# Neural-network predictions for possibly hypothetical materials (not simulated directly)

At the ML-r2SCAN+U and HSE06 level, HfZrIn4O10 (Cmcm) shows an electronic permittivity of 3.98.

At the ML-r2SCAN level, KYW2O8 (C2/c) shows an electronic permittivity of 4.02.

According to ML-r2SCAN, BaGa2Ag2Hg6S19 (P-1) has an electronic permittivity of 6.64.

At the ML-HSE06 level, LiFeV(P2O7)2 (P1) shows an electronic permittivity of 3.21.

At the ML-HSE06 level, Sr3Sb2Te2S4 (R-3m) shows an electronic permittivity of 9.0.

At the ML-r2SCAN level, Rb2Sr2US6 (C2/m) shows an electronic permittivity by r2SCAN of 4.23.

At the ML-r2SCAN level, Li3B4O6N (R3) shows an electronic permittivity of 3.03.

According to ML-r2SCAN, Sr8CaZn7S16 (P-1) has an electronic permittivity by r2SCAN of 4.89.